triclinic Ba6F34Mg11 [P-1]
functional: ML-r²SCAN
mean lattice thermal conductivity with one isotope of each element at 300 K by the Boltzmann equation in r2SCAN: 1.69 W/(m K)

NaPtAsS2 [Pca21], temperature: 300
functional: ML-r²SCAN
mean lattice thermal conductivity with one isotope of each element at 300 K by the Boltzmann equation in r2SCAN: 2.47 W/(m K)

orthorhombic Mg15Se4Te16Zn5 [Imm2], temperature: 300
functional: ML-r²SCAN+rVV10
mean lattice thermal conductivity with one isotope of each element at 300 K by the Boltzmann equation in r2SCAN: 7.0 W/(m K)

RaCu3O4 [P-62c]
functional: ML-r²SCAN
mean lattice thermal conductivity with one isotope of each element at 300 K by the Boltzmann equation in r2SCAN: 5.5 W/(m K)

orthorhombic AuK2O2Tl [Pnma], at 300 K
functional: ML-r²SCAN
isotopically pure lattice thermal conductivity: 0.98 W/(m K)

orthorhombic Al2As4Ba3 [Pnnm], at 300 K
functional: ML-r²SCAN+rVV10
isotopically pure lattice thermal conductivity: 1.79 W/(m K)

tetragonal Br4Rb6Se [P42/mcm], at 300 K
functional: ML-r²SCAN+rVV10
isotopically pure lattice thermal conductivity: 0.66 W/(m K)

Y6HfInSb3S17 [P21/m], at 300 K
functional: ML-r²SCAN
isotopically pure lattice thermal conductivity: 1.21 W/(m K)

FeWS3F2 [Cmcm], at 300 K
functional: ML-r²SCAN+U
isotopically pure lattice thermal conductivity: 6.4 W/(m K)

orthorhombic AlIO6Sr [P212121], at 300 K
functional: ML-r²SCAN
isotopically pure lattice thermal conductivity: 4.6 W/(m K)

monoclinic O4SnTi [P2/c], at 300 K
functional: ML-r²SCAN
isotopically pure lattice thermal conductivity: 10.9 W/(m K)

tetragonal C13O4Si15 [I-4m2], at 300 K
functional: ML-r²SCAN+rVV10
isotopically pure lattice thermal conductivity: 162 W/(m K)

triclinic C7H7N3OS [P-1], at 300 K
functional: ML-r²SCAN+rVV10
isotopically pure lattice thermal conductivity: 1.71 W/(m K)

trigonal CIn4N6OW2 [P31], at 300 K
functional: ML-r²SCAN
isotopically pure lattice thermal conductivity: 11.0 W/(m K)

AgRh2F7 [Imma]
functional: ML-r²SCAN
mean lattice thermal conductivity with one isotope of each element at 300 K by the Boltzmann equation in r2SCAN: 1.69 W/(m K)

Eu2(CN2)Br2 [P312], at 300 K
functional: ML-r²SCAN
isotopically pure lattice thermal conductivity: 1.99 W/(m K)

orthorhombic BaCu2(PO4)2·H2O [P212121], at 300 K
functional: ML-r²SCAN
isotopically pure lattice thermal conductivity: 1.73 W/(m K)

cubic CrMn3O16P4 [Pm-3n], at 300 K
functional: ML-r²SCAN+U
isotopically pure lattice thermal conductivity: 5.5 W/(m K)

monoclinic LiNdO12P4 [C2/c], at 300 K
functional: ML-r²SCAN
isotopically pure lattice thermal conductivity: 2.97 W/(m K)

orthorhombic Ba5P6Sn2 [Pbam]
functional: ML-r²SCAN+rVV10
mean lattice thermal conductivity with one isotope of each element at 300 K by the Boltzmann equation in r2SCAN: 2.32 W/(m K)

CaZnBiF9 [P2/c], at 300 K
functional: ML-r²SCAN
isotopically pure lattice thermal conductivity: 1.03 W/(m K)

Sc2ZnSe4 [Fd-3m]
functional: ML-r²SCAN
mean lattice thermal conductivity with one isotope of each element at 300 K by the Boltzmann equation in r2SCAN: 6.3 W/(m K)

triclinic HLiO7SrTa2 [P-1], at 300 K
functional: ML-r²SCAN
isotopically pure lattice thermal conductivity: 3.3 W/(m K)

rhombohedral MgO3Zr [R3c]
functional: ML-r²SCAN
mean lattice thermal conductivity with one isotope of each element at 300 K by the Boltzmann equation in r2SCAN: 10.9 W/(m K)

tetragonal Cu3La3MoS9 [I-42m], at 300 K
functional: ML-r²SCAN+rVV10
isotopically pure lattice thermal conductivity: 1.17 W/(m K)

trigonal Mg4O9Ta2 [P-3c1], at 300 K
functional: ML-r²SCAN
isotopically pure lattice thermal conductivity: 8.0 W/(m K)

SrTaF7 [P21/m], at 300 K
functional: ML-r²SCAN
isotopically pure lattice thermal conductivity: 1.15 W/(m K)

orthorhombic Cr2MnOSe3 [Pmc21], at 300 K
functional: ML-r²SCAN
isotopically pure lattice thermal conductivity: 4.2 W/(m K)

orthorhombic Cd5Se4Te [Imm2]
functional: ML-r²SCAN+rVV10
mean lattice thermal conductivity with one isotope of each element at 300 K by the Boltzmann equation in r2SCAN: 3.22 W/(m K)

monoclinic Cd3Sb8Se21Y4 [C2/c], temperature: 300
functional: ML-r²SCAN+rVV10
mean lattice thermal conductivity with one isotope of each element at 300 K by the Boltzmann equation in r2SCAN: 0.73 W/(m K)

monoclinic Be2O8Si3 [C2/m]
functional: ML-r²SCAN
mean lattice thermal conductivity with one isotope of each element at 300 K by the Boltzmann equation in r2SCAN: 43 W/(m K)

monoclinic Li3Pb2S6U [C2/m]
functional: ML-r²SCAN
mean lattice thermal conductivity with one isotope of each element at 300 K by the Boltzmann equation in r2SCAN: 1.16 W/(m K)